Surrogate-model predictions

formula & space group & case & method & remark & result \\
\hline
cubic scandia & Ia$\bar{3}$, cubic & diffusion of the Re$_\text{Sc}$-v$_\text{Sc}$ complex, bixbyite, charge state -2 & ML-estimated r²SCAN & - & migration barrier 2.98 eV \\
baddeleyite-type hafnia & - & P$_\text{O}$–v$_\text{Hf}$ center & ML-HSE06 & - & binding energy (n-type limit, E$_F$ = E$_c$, energy released on pairing) 0.11 eV \\
monoclinic gallium(III) oxide & - & Be$_\text{Ga}$–Cd$_\text{Ga}$ center & ML-HSE06 & shallow levels aren't counted & (0/−1) charge transition level above the VBM 1.38 eV \\
α-quartz SiO2 & P3221 & Ge on Si's site next to Se on O's site & ML-HSE06 & - & binding energy ((Ge$_\text{Si}$–Se$_\text{O}$)′′ formed from Ge$_\text{Si}$′ + Se$_\text{O}^{×}$ + e⁻, energy released on pairing) 1.68 eV \\
alpha-aluminum oxide & - & F$_\text{O}$–O$_\text{i}$ center & estimated HSE06 & - & binding energy (neutral defects, energy released on pairing) 4.56 eV \\
4H-SiC & P63mc & Sc on C's site next to interstitial N & ML-HSE06 & shallow levels aren't counted & (0/−1) charge transition level above the VBM 2.38 eV \\
diamond cubic Si & Fd-3m & interstitial Mn next to interstitial Si & ML-HSE06 & shallow levels aren't counted & (0/−1) charge transition level above the VBM 1.13 eV \\
wurtzite GaN & P63mc & As on Ga's site next to Si on Ga's site & ML-predicted HSE06 & shallow levels aren't counted & (+3/+1) charge transition level above the VBM 1.91 eV \\
ceria (cerium dioxide) & Fm$\bar{3}$m, cubic & C$_\text{i}$–Ni$_\text{i}$ center & ML-predicted HSE06 & shallow levels aren't counted & (+6/+5) charge transition level above the VBM 1.59 eV \\
CdTe & F-43m & Sn migration by the interstitial mechanism, zinc-blende, charge +2 & ML-r²SCAN & - & migration barrier 0.9 eV \\
m-zirconium dioxide & - & N$_\text{O}$–Cu$_\text{i}$ center & estimated HSE06 & - & binding energy (neutral defects, energy released on pairing) 3.93 eV \\
molybdenite (molybdenum disulphide) & P6$_3$/mmc, hexagonal & N$_\text{S}$–Cu$_\text{i}$ center & surrogate HSE06 & - & binding energy (n-type limit, E$_F$ = E$_c$, energy released on pairing) 0.88 eV \\
monoclinic ordered Hf$_{0.5}$Zr$_{0.5}$O$_2$ & Pc, monoclinic & La$_\text{Hf}$–Se$_\text{O}$ center, ordered alloy & ML-estimated HSE06 & - & binding energy ((La$_\text{Hf}$–Se$_\text{O}$)′′ formed from La$_\text{Hf}$′ + Se$_\text{O}$′, energy released on pairing) 0.27 eV \\
bixbyite In2O3 & Ia-3 & interstitial F next to interstitial K & ML-HSE06 & - & binding energy (Fermi level at the host's own trapped hole's level, energy released on pairing) 0.14 eV \\
trigonal germania & P3$_1$21, trigonal & interstitial carbon diffusion, α-quartz, charge state 0 & estimated r²SCAN & - & migration barrier 2.25 eV \\
magnesium oxide & - & B$_\text{Mg}$–N$_\text{i}$ center & ML-estimated HSE06 & - & binding energy ((B$_\text{Mg}$–N$_\text{i}$)$^{••}$ formed from B$_\text{Mg}^{•}$ + N$_\text{i}^{•}$, energy released on pairing) 1.74 eV \\
zinc-blende Si$_{0.5}$Ge$_{0.5}$ & - & Sn$_\text{Ge}$–Co$_\text{i}$ center, ordered alloy & surrogate HSE06 & - & binding energy ((Sn$_\text{Ge}$–Co$_\text{i}$)$^{×}$ formed from Sn$_\text{Ge}^{×}$ + Co$_\text{i}^{×}$, energy released on pairing) 0.04 eV \\
gallium arsenide & - & Si$_\text{Ga}$–N$_\text{i}$ center & ML-predicted HSE06 & - & binding energy (E$_F$ = E$_v$ + E$_g$/2, energy released on pairing) 0.93 eV \\